# A fitted model's guesses for known or invented materials (not first-principles results)

interface between Mo<sub>3</sub>Ge and GaN(0001)
functional: ML-r²SCAN
specific interfacial energy: 1.8 J/m2

C (space group P6<sub>3</sub>/mmc), dilute-limit Ni incorporation
functional: ML-r²SCAN+rVV10
E<sub>sol</sub> relative to the pure solute element: 5.5 eV

Al3Sc(111) on CaSnO3(001) (orthorhombic perovskite structure)
functional: ML-r²SCAN+rVV10 with HSE06 band edges
E<sub>c</sub> − E<sub>F</sub> at the interface: 0.2 eV

Ba2Nb3WO12 (space group R-3m), Ba and Nb on each other's sites, charge: 0
functional: ML-r²SCAN+U
E<sub>f</sub> (close antisite pair): 4.5 eV

PdSe<sub>3</sub>Sn (space group C2/m), tin-on-palladium antisite
functional: ML-r²SCAN+rVV10 with HSE06 band edges
remark: further charges may be stable
trap level E<sub>t</sub> − E<sub>v</sub> (+/0): 0.6 eV

AlGaS<sub>3</sub>Si<sub>3</sub>Te<sub>2</sub> (space group Pc)
functional: ML-G0W0 with spin-orbit coupling
predicted band gap: 2.1 eV

PrMg(100) (Pm-3m) contact on Ca<sub>2</sub>AsI(10-14) (R-3m)
functional: ML-r²SCAN+rVV10 with HSE06 band edges
remark: this method failed a lab check; 4f levels left out
E<sub>c</sub> − E<sub>F</sub> at the interface: 0.3 eV

BaSe<sub>4</sub>TeTl<sub>2</sub> (space group P-42<sub>1</sub>c)
functional: ML-r²SCAN+rVV10
shear modulus of elasticity: 13 GPa

(0001)-oriented CaRh<sub>6</sub>SeSn<sub>3</sub> surface (space group P-6m2)
functional: ML-BEEF-vdW, on RPBE's structures
E<sub>ads</sub> of CO (BEEF-vdW): -2.4 eV

a-Al<sub>40</sub>N<sub>60</sub> (mass density 2.895 g cm⁻³)
functional: ML-r²SCAN+rVV10
remark: a learned potential made the glass
Young's modulus: 326 GPa

Ba<sub>2</sub>CaO<sub>3</sub> (space group C2/c), V<sub>O</sub> migration, ion charge: -2, path: the easiest
functional: ML-r²SCAN on a learned potential's paths
barrier height for migration: 0.6 eV

Ca2SnSe3 (space group Immm)
functional: ML-r²SCAN and r²SCAN+rVV10
electronic contribution to the dielectric constant: 9

N<sub>5</sub>Sc<sub>2</sub>TaZr (space group Cmc2<sub>1</sub>)
functional: ML-r²SCAN, quasi-harmonic to first order
r²SCAN orientation-averaged coefficient of linear thermal expansion at 300 K: 8 ppm/K

film of AgAlO<sub>2</sub>(10-10) (P6<sub>3</sub>/mmc) on Ag<sub>2</sub>SiS<sub>3</sub>(001) (P2<sub>1</sub>/c)
functional: ML-r²SCAN+rVV10 with HSE06 band edges
VBO (AgAlO<sub>2</sub> − Ag<sub>2</sub>SiS<sub>3</sub>): -0.9 eV

CuLaRhZn (space group P2/m)
functional: ML-r²SCAN+rVV10
shear modulus of elasticity: 28 GPa

Re(0001) bonded to PbO(001)
functional: ML-r²SCAN+rVV10 with HSE06 band edges
E<sub>c</sub> − E<sub>F</sub> at the interface: 0.6 eV

TiN(001) bonded to KBr(001)
functional: ML-r²SCAN+rVV10
remark: this method failed a lab check
work of separation (WoS): 0.3 J/m2

Na2Mn2GaSe5 (space group C222), (111) surface
functional: ML-r²SCAN
work function: 5.1 eV

Cd6GeO8 (space group Fm-3m)
functional: ML-HSE
electronic contribution to the dielectric constant: 4.3

SrSn7As10 (space group P1), O on As's site
functional: ML-HSE
remark: further charges may be stable
trap level E<sub>t</sub> − E<sub>v</sub> (0/-): 0.5 eV

CaHgSe2 (space group P-4m2), interstitial Hg
functional: ML-HSE
remark: further charges may be stable
trap level E<sub>t</sub> − E<sub>v</sub> (+/0): 1.6 eV

FeIn2S4 (space group Pc)
functional: ML-r²SCAN and r²SCAN+rVV10
ε<sub>s</sub>: 10

cubic Mg<sub>3</sub>P<sub>2</sub>, substitutional nitrogen impurity at the phosphorus site
functional: ML-HSE
remark: further charges may be stable
trap level E<sub>t</sub> − E<sub>v</sub> (0/-): 2.6 eV

La<sub>5</sub>MgSc<sub>2</sub> (space group I4/mmm)
functional: ML-r²SCAN
bulk modulus: 31 GPa